Predictions of a model fitted to DFT for possibly hypothetical materials (not first-principles results).

When TaCuTl₂Te₄ (space group C2/c) is calculated with ML-r²SCAN+rVV10, the mean electron effective mass is 0.80 m_e. When Li2NiP2O7 (space group P21) is calculated with ML-r²SCAN+U, the mean electron effective mass is 33 m_e. We ran ML-r2SCAN on Sr<sub>7</sub>ZnSi<sub>2</sub>Se<sub>4</sub> (space group C2/m) and found that its mean electron effective mass is 0.66 m_e. When Ba<sub>10</sub>Hf<sub>3</sub>P<sub>4</sub>Pd<sub>3</sub>O<sub>32</sub> (space group P-1) is calculated with ML-r2SCAN, the mean electron effective mass is 6.3 m_e. We ran ML-r²SCAN+U on KFeSi3O8 (space group P-1) and found that its mean electron effective mass is 48 m_e. We ran ML-HSE06 with spin-orbit coupling where it matters, over all directions on germanium(IV) sulfate (space group Pc) (carriers: electrons) and found that its mean electron effective mass is 0.66 m_e. We ran ML-r2SCAN on Er3CrS6 (space group R3c) and found that its mean electron effective mass is 1.38 m_e. We ran ML-r2SCAN on KTl<sub>3</sub>Zn<sub>2</sub>B<sub>4</sub>O<sub>10</sub> (space group P1) and found that its mean electron effective mass is 0.99 m_e. When ordered FeCu<sub>2</sub>Mo<sub>1.5</sub>W<sub>2.5</sub>O<sub>14</sub> (space group P-1) is calculated with ML-r²SCAN+U, the mean electron effective mass is 7.2 m_e. When Ba<sub>2</sub>Ti<sub>3</sub>O<sub>9</sub>(OH) (space group P2<sub>1</sub>2<sub>1</sub>2<sub>1</sub>) is calculated with ML-r2SCAN, the mean electron effective mass is 8.0 m_e. We ran ML-r²SCAN+U on AgGe<sub>2</sub>(PO<sub>4</sub>)<sub>2</sub>·2H<sub>2</sub>O (space group P1) and found that its mean electron effective mass is 5.2 m_e. We ran ML-r²SCAN+rVV10 on SrBeZn<sub>2</sub>Te<sub>4</sub> (space group R3) and found that its mean electron effective mass is 0.40 m_e. When Pb₂CoNaO₆ (space group C2/c) is calculated with ML-r2SCAN, the mean electron effective mass is 0.40 m_e. We ran ML-r²SCAN+rVV10 on CaSe<sub>3</sub> (space group P-42<sub>1</sub>m) and found that its mean electron effective mass is 0.57 m_e. When Ni<sub>2</sub>TiSi<sub>2</sub>O<sub>8</sub> (space group P2<sub>1</sub>/c) is calculated with ML-r²SCAN+U, the mean electron effective mass is 13.6 m_e. When K<sub>6</sub>Ir<sub>2</sub>O<sub>9</sub> (space group P2<sub>1</sub>/c) is calculated with ML-r²SCAN, without spin-orbit coupling, over all directions, the mean electron effective mass is 19.4 m_e.